Estimates for ideal, clean interfaces

ML-estimated r²SCAN+rVV10 gives MgAl2Se4 (0001) (R-3m) covered by LaVO4 (010) (P21/c) an ideal work of separation of 0.23 J m-2.
ML-estimated r²SCAN+rVV10 gives P6/mmm ZrB2(0001) on Fd-3m LaRh2(110) an ideal work of separation of 5 J m-2.
ML-estimated r²SCAN+rVV10 gives ThNi2 (0001) (P6/mmm) covered by Co2B (110) (I4/mcm) an ideal work of separation of 5.57 J m-2.
ML-estimated r²SCAN+rVV10 gives Ta2B (101) (I4/mcm) covered by PdCoO2 (0001) (R-3m) an ideal work of separation of 5.37 J m-2.
ML-estimated r²SCAN+rVV10 gives LaBi (100) (Fm-3m) covered by Y2BiO2 (001) (I4/mmm) an ideal work of separation of 1.5 J m-2.
ML-estimated r²SCAN+rVV10 predicts that Ag2ZnSnS4 (001) (I-42m) covered by TbAs (100) (Fm-3m) (remark: this method failed a lab check: work of separation) has an ideal work of separation of 0.8 J m-2.
ML-estimated r²SCAN+rVV10 gives ThRh3 (110) (Pm-3m) covered by Ti2C (100) (Fd-3m) an ideal work of separation of 4.78 J m-2.
ML-estimated r²SCAN+rVV10 predicts that In2O3 (110) (Ia-3) covered by Y2O3 (110) (Ia-3) has an ideal work of separation of 2.79 J m-2.